Approximate values from a learned model (not calculations)

ML-r2SCAN+rVV10 run on Ho (0001) [P63/mmc]/TbPO4 (100) [I41/amd] stack (remark: this method failed a lab check) finished: work of separation = 1.42 J/m²
ML-r2SCAN+rVV10 run on cadmium germanium arsenide (I-42d, #122), calculated at 300 K finished: isotopically pure lattice thermal conductivity = 6.9 W/(m K)
ML-DFT-HSE06 run on LaTl3S3 (R-3, #148) finished: predicted band gap = 2.21 eV
ML-r2SCAN+rVV10 run on GeAs2S5 (P21/c, #14) finished: hole mass = 1.97 m_e
ML-DFT-HSE06 run on SrEuPBr (R3m) finished: predicted band gap = 1.20 eV
ML-DFT-r2SCAN run on Pd6YGe4 (P-6m2, #187) finished: plasma frequency = 3.44 eV
ML-r2SCAN+rVV10 run on Zn2V2O7 (021) [C2/m]/HfO2 (10-1) [P21/c] stack (remark: this method failed a lab check) finished: work of separation = 1.60 J/m²
ML-r2SCAN+U run on sodium vanadyl phosphate (P21/c, #14), calculated at 300 K finished: isotopically pure lattice thermal conductivity = 3.5 W/(m K)
ML-r2SCAN+rVV10 run on GaPdTb2 (R3m, #160), Ga–Pd exchange defect, charge: 0 finished: energy to exchange two nearby atoms = 0.27 eV
ML-r2SCAN+rVV10 run on monolayer MoSe2 on Nb(110) finished: unrelaxed work of separation = 1.70 J/m²
ML-r2SCAN+rVV10 with HSE06 band edges run on Ba2GeSb4S10 (P42/mbc, #135), Sn-for-Sb substitution (remark: further charges may be stable) finished: transition level above valence band (0/-1) = 0.47 eV
ML-r2SCAN+rVV10 with HSE06 band edges run on Nb (110)/wolframite-type ZnWO4 (010) finished: electron barrier = 0.42 eV
ML-r2SCAN+rVV10 run on Zn3Te2S (C2, #5), (10-1)-oriented surface finished: surface energy = 0.47 J/m2
ML-DFT-r2SCAN run on a-SiO2/a-HfO2 interface with Nd–Sm oxide interlayer (cation ratio 75:25) (remark: a learned potential made the glass; this method failed a lab check; the HfO2 is largely crystalline) finished: threshold shift = -0.562 V
ML-DFT-r2SCAN run on AgSmS2 (P21/c, #14), (011)-oriented surface, from the bulk band edges (remark: 4f levels left out) finished: ionization potential = 5.38 eV
ML-DFT-r2SCAN run on RhCo3Si8 (I4/mmm, #139) finished: plasma frequency = 5.38 eV